ML-r2SCAN predicts that the Ir2Si/InGaP2(110) interface has a specific interface energy γi of 0.7 J/m^2.